A machine-learned model estimated all of the following values to approximate the stated functional; they are not calculations or measurements. Some random noise has been added.

The predicted relaxed work of separation (impurity left on the energetically preferred surface) for the In(101)/MoC(10-11) (tungsten carbide structure) interface after the addition of 7.3 atoms of O per square nanometre (remark: this method has passed no lab check, and failed one on pairs that react), using estimated r2SCAN+rVV10, is about 1.07 J/m2.
We consider an interface holding S at 13.1 atoms per nm² between Ru(0001) and quartz-type GeO2(0001) (remark: this method failed a lab check: a work of adhesion's change between two substrates), for which the estimated r2SCAN+rVV10 relaxed separation work is about 1.53 J/m².
For tugarinovite-type MoO2(-101) coated with Re(0001), with 6.2 C atoms per square nanometre at the boundary (remark: this method has passed no lab check, and failed one on pairs that react), the relaxed work of adhesion at the estimated r2SCAN+rVV10 level of theory is 2.0 J/m2.
In the estimated r2SCAN description of Co(0001) on X1 oxyorthosilicate-type La2SiO5(100) with F at 5.7 atoms per nm² where the two meet (remark: not checked against measurements), the relaxed film-substrate work of separation is 0.7 J/m².
For a layer of TiN(001) on a substrate of rutile-type OsO2(110) with an amount of S equivalent to 1/3 ML sandwiched between them (remark: not checked against measurements), the work of separation (relaxed, with the impurity staying on whichever surface gives the lower energy) expected from estimated r2SCAN is 1.1 J/m2.
For reference, the estimated r2SCAN impurity-modified work of separation for the interface between Sn(100) and CoSi2(110) (fluorite structure) containing 3.3 atoms of Ti per square nanometre (remark: not checked against measurements) is 1.3 J/m².
